Estimated by a model fitted to DFT

According to ML-estimated r²SCAN+rVV10, the Ru (10-10)/NbGe2 (10-11) interface has a work of separation of 4.1 J/m².